1. Pb0.5Sr0.5ZrO3/LaIn0.25Sc0.75O3 heterojunction, (001) orientation, at the in-plane lattice constant of LaLuO3: an ML model of a dielectric-dependent hybrid + SOC (remark: this method failed a lab check) E_v(Sr0.5Pb0.5ZrO3) - E_v(LaSc0.75In0.25O3) 0.7 eV